| Crystal | Symmetry | System | Method | Remark | Result |
|---|---|---|---|---|---|
| face-centered cubic Ag | - | dilute As impurity | ML-r2SCAN meta-GGA | - | impurity solution energy relative to its pure element 0.39 eV |
| Fm-3m Cu(111) on P63/mmc Sr(0001) | - | - | ML-r2SCAN+rVV10 | this method failed a lab check | work of separation (WoS) 2.02 J m-2 |
| WN(10$\bar{1}$0) on a BaSe(100) substrate, fit 2 | - | - | ML-r2SCAN+rVV10 | this method failed a lab check | work of separation (WoS) 0.60 J m-2 |
| As$_{2}$S$_{5}$(010) surface | Pnnm, No. 58 | - | ML-r2SCAN+rVV10 | - | ionization potential (IP) 6.05 eV |
| SrBa$_{3}$O$_{4}$ | Cmmm, No. 65 | La incorporated on the Sr sublattice | ML-r2SCAN with HSE06 band edges | further charges may be stable | transition level ε(+/0) measured from the VBM 3.38 eV |
| amorphous SiO2/HfO2 with an oxide layer of 50% Ag and 50% V | - | - | ML-r2SCAN meta-GGA | a learned potential made the glass; this method failed a lab check; the HfO2 is largely crystalline | ΔV$_{T}$ -0.616 V |
| NiSbBO5 | C2/m | - | ML-r2SCAN+U | - | heat of formation -1.81 eV atom⁻¹ |
| Pd$_{2}$PH(150) surface | Cmcm, No. 63 | - | ML-r2SCAN meta-GGA | - | workfunction 4.97 eV |
| NpYO$_{4}$ | I4$_{1}$/amd, No. 141 | - | ML-r2SCAN meta-GGA | - | heat of formation -3.67 eV atom⁻¹ |
| Li$_{2}$Ti$_{4}$N$_{3}$(10$\bar{1}$3) surface | P$\bar{3}$m1, No. 164 | - | ML-r2SCAN meta-GGA | - | E$_{surf}$ 1.34 J m-2 |
| amorphous Si11Te89 | - | - | an ML model of a learned potential | - | ρ 5.35 g cm⁻³ |
| ZrHf$_{2}$N$_{4}$ | Cmcm, No. 63 | - | ML-r2SCAN meta-GGA | - | effective mass of electrons 0.46 m0 |
| junction between PbSnO$_{3}$ and Pb$_{0.5}$Sr$_{0.5}$SnO$_{3}$, (001) orientation, at the in-plane lattice constant of LaInO$_{3}$ | - | - | an ML model of a dielectric-dependent hybrid with spin–orbit coupling | this method failed a lab check | CBO (Sr$_{0.5}$Pb$_{0.5}$SnO$_{3}$ − PbSnO$_{3}$) 0.08 eV |
| RhGe3 | Pmmm | - | ML-r2SCAN meta-GGA | - | compression modulus 115 GPa |
| Ni with Sc in solid solution (600 K) | - | - | ML-r2SCAN meta-GGA | - | Gibbs energy of GB segregation -0.94 eV |
| Sr3CaLa2Ge | P-6c2 | - | ML-r2SCAN meta-GGA | - | predicted electronic band gap 0.00 eV |
| Pt$_{4}$Sr$_{3}$Si$_{2}$ | C2/m, No. 12 | - | ML-r2SCAN meta-GGA | - | intrinsic resistivity at 300 K 33.8 μΩ-cm |
| PtEu$_{2}$BaO$_{5}$ | P$\bar{4}$b2, No. 117 | - | ML-r2SCAN meta-GGA | - | plasma frequency ω$_{p}$ 0.73 eV |
| CdSe/MgSe on InP(001) | - | - | ML-HSE06 with spin–orbit coupling | this method failed a lab check | VBO (CdSe − MgSe) 0.92 eV |
| Ca$_{3}$BeTe$_{4}$(210) surface | P$\bar{4}$3m, No. 215 | from the bulk band edges | ML-HSE06 hybrid DFT | - | ionization potential (IP) 5.65 eV |
| InZn$_{2}$AgTe$_{4}$ | I$\bar{4}$, No. 82 | - | ML-r2SCAN meta-GGA | - | high-frequency dielectric constant ε$_{∞}$ (r2SCAN) 8.8 |
| Li2Co3Al4 | I4/mmm | (103) surface | ML-RPBE | - | E$_{ads}$(O) from RPBE -1.59 eV |
| interface between YCu$_{2}$ and ZnO(000$\bar{1}$) | - | - | ML-r2SCAN with HSE06 band edges | this method failed a lab check | Schottky barrier to the conduction band -0.04 eV |
| Tb5S7 | C2/m | - | ML-r2SCAN+rVV10 | - | heat of formation -2.44 eV atom⁻¹ |
| IrCo$_{2}$Sc$_{5}$ | I4/mcm, No. 140 | - | ML-r2SCAN meta-GGA | - | plasma frequency ω$_{p}$ 1.90 eV |
| TbNaP$_{2}$S$_{6}$(102) surface | P$\bar{1}$, No. 2 | from the bulk band edges | ML-HSE06 hybrid DFT | 4f levels left out | ionization potential (IP) 6.64 eV |
| Ho4Al4O11 | Pm | - | ML-HSE06, on the structure from r2SCAN | - | high-frequency dielectric constant (HSE06) 4.31 |
| Ti6V2Mo | P-1 | - | ML-r2SCAN meta-GGA | - | heat of formation 0.01 eV atom⁻¹ |
| Hf(10$\bar{1}$0)/GaTe monolayer junction | - | - | ML-r2SCAN+rVV10 | - | energy per unit area to separate the interface into unrelaxed slabs 3.92 J m-2 |
| Cr(100) on a TiGe$_{2}$(111) substrate | - | - | ML-r2SCAN+rVV10 | this method failed a lab check | work of separation (WoS) 2.75 J m-2 |
| C$_{16}$H$_{14}$Mg$_{2}$O$_{4}$ | F$\bar{4}$3m, No. 216 | - | ML-r2SCAN+rVV10 | - | heat of formation -0.36 eV atom⁻¹ |
| Ra$_{2}$As$_{2}$O$_{5}$ | P2$_{1}$/c, No. 14 | - | ML-HSE06 hybrid DFT | - | predicted electronic band gap 4.07 eV |